| Compound | Space group | System | Theory | Remark | Result |
|---|---|---|---|---|---|
| Ag2AuIrS4 | Pbam | (100) surface | ML-r2SCAN meta-GGA | - | E_vac − E_VBM 5.41 eV |
| amorphous Si38Au33La29 oxynitride with 36% N | - | - | an ML model of a learned potential | - | mass per unit volume 5.18 g cm⁻³ |
| Pnma ThS2(001) on Fm-3m MgO(100) | - | - | ML-r2SCAN+rVV10 | this method failed a lab check | work of separation W_sep 0.64 J/m^2 |
| GaN(0001) covered by PtSb | - | - | ML-r2SCAN with HSE06 band edges | this method failed a lab check | Ec − EF at the interface 0.94 eV |
| tetragonal Cs2BaSn4 | P42/nnm | - | ML-r2SCAN meta-GGA | - | effective mass of holes 0.79 m_0 |
| cubic W | Im-3m | isolated Pt impurity | ML-r2SCAN meta-GGA | - | E_sol relative to the pure solute element 0.93 eV |
| Au(100)/Bi2Se3(0001) junction | - | - | ML-r2SCAN+rVV10 | this method failed a lab check | work of separation W_sep 0.73 J/m^2 |
| cubic SrLa3Se4 | Pm-3m | - | ML-r2SCAN+rVV10 | - | estimated energy gap 0.00 eV |